Surrogate-model predictions

ML-estimated r2SCAN+rVV10 predicts that orthorhombic TiSi(210) deposited on trigonal CdAs$_2$O$_6$(10-10) (remark: this method failed a lab check: work of separation) has a work of separation of 3.19 J/m².

ML-estimated r2SCAN+rVV10 predicts that cubic ScAl$_3$(111) deposited on orthorhombic Zr$_3$AlN(001) has a work of separation of 2.54 J/m².

ML-estimated r2SCAN+rVV10 predicts that WC-type ZrTe(11-20) deposited on antifluorite Na$_2$O(111) (remark: this method failed a lab check: work of separation) has a work of separation of 1.27 J/m².

ML-estimated r2SCAN+rVV10 gives hexagonal TaB$_2$(0001) deposited on cubic LuS(100) a work of separation of 3.15 J/m².